Estimates, from a fitted model

For each compound: ML-estimated Young's modulus [GPa]; ML-estimated coefficient of thermal conductivity [W/(m K)]
Eu2Ni7 = 130 17.4
Nd3InCuSe7 = 70 0.80
TaAs0.85In0.15O5 = 110 3.45
HfZrTaNbVC5 = 450 14.3
AgAsPd0.1Pt0.9S2 = 66 1.26
CeB12 = 430 44.9
Cr3B2 = 460 33.0
Ho4MgRh = 67 0.89